{"compound": "W3Te2S4", "space_group": "P-6m2", "system": "F-for-Te substitution, in the growth that favours it most", "method": "ML-r2SCAN+rVV10 with HSE06 band edges", "remark": "further charges may be stable", "formation energy at the VBM for charge state -1 [eV]": 2.5}